Machine-learning estimates, not calculations

The complex formed by Ni in an interstitial position and an O atom occupying a N lattice site in AlN was studied in estimated HSE06 (remark: shallow levels aren't counted), where its (0/−) acceptor level above the valence band equals 5.04 eV.
Within ML-estimated HSE06, the complex formed by a C atom occupying an O lattice site and a B atom occupying a Hf lattice site in monoclinic HfO2 is found to have an Eb ((B_{Hf}–C_{O}) (q = +5) formed from B_{Hf} (q = -1) + C_{O} (q = +6), > 0 is attractive) of 4.26 eV.
Within ML-predicted HSE06, the complex formed by a S atom occupying an O lattice site and a Cd atom occupying a Zr lattice site in baddeleyite (O2Zr) (remark: shallow levels aren't counted) is found to have a (4+/2+) transition level above the valence band of 1.41 eV.
Within estimated HSE06, the complex formed by Cu in an interstitial position and a Zr atom occupying an Al lattice site in alpha-Al2O3 is found to have an Eb ((Zr_{Al}–Cu_{i}) (q = -1) formed from Zr_{Al} (q = 0) + Cu_{i} (q = -1), > 0 is attractive) of 1.66 eV.
The complex formed by F in an interstitial position and Cl in an interstitial position in Si was studied in ML-predicted HSE06, where its Eb ((Cl_{i}–F_{i}) (q = 0) formed from Cl_{i} (q = +1) + F_{i} (q = -1), > 0 is attractive) equals 1.34 eV.
As hopping between interstitial positions in rutile GeO2 (+1 charge state) was studied in ML-estimated HSE06, where its migration barrier equals 0.8 eV.
Within estimated HSE06, the complex formed by a Sn atom occupying a Sr lattice site and an I atom occupying an O lattice site in antiferrodistortive O3SrTi is found to have an Eb (EF at midgap, > 0 is attractive) of 0.24 eV.
Ge on In's site next to S on O's site in bixbyite In2O3 (Ia-3) was studied in ML-HSE06, where its Eb (EF at midgap, > 0 is attractive) equals -0.08 eV.
The complex formed by C in an interstitial position and a substitutional Zn impurity in Ge was studied in ML-estimated HSE06, where its Eb (EF at the CBM, > 0 is attractive) equals 0.42 eV.
Within ML-HSE06, the complex formed by a P atom occupying a C lattice site and a Mg atom occupying a C lattice site in 4H-CSi is found to have an Eb ((Mg_{C}–P_{C}) (q = +1) formed from Mg_{C} (q = 0) + P_{C} (q = +1), > 0 is attractive) of 0.35 eV.
Sn hopping between interstitial positions in TeZn (neutral) was studied in ML-predicted r2SCAN, where its migration barrier equals 0.74 eV.
The complex formed by a Zr atom occupying a Ga lattice site and a Re atom occupying a Ga lattice site in GaN was studied in ML-HSE06, where its Eb ((Re_{Ga}–Zr_{Ga}) (q = 0) formed from Re_{Ga} (q = -1) + Zr_{Ga} (q = +1), > 0 is attractive) equals 0.76 eV.
Si-vacancy-assisted migration of Si-site C in orthorhombic NiSi was studied in estimated r2SCAN, where its migration barrier equals 1.26 eV.
Within ML-predicted HSE06, the complex formed by a N atom occupying an O lattice site and a Mg atom occupying a Ce lattice site in cubic CeO2 (remark: shallow levels aren't counted) is found to have a (2+/+) double donor level above the valence band of 1.86 eV.
Mg on Zn's site next to interstitial Mn in wurtzite ZnO (P63mc) was studied in estimated HSE06, where its Eb ((Mg_{Zn}–Mn_{i}) (q = +1) formed from Mg_{Zn} (q = 0) + Mn_{i} (q = +1), > 0 is attractive) equals 0.05 eV.
Within ML-predicted HSE06, the complex formed by a Ti atom occupying a Mg lattice site and a Sn atom occupying a Mg lattice site in MgO (remark: shallow levels aren't counted) is found to have a (4+/3+) transition level above the valence band of 2.07 eV.